Neural-network predictions for possibly hypothetical materials (not calculations):

We ran ML-r²SCAN on Ca4In2GeTe6 in P-3m1 and found that its shear modulus G is 22.1 GPa.
When scandium tellurate in P4_2/mnm is calculated with ML-r²SCAN, the shear modulus G is 95 GPa.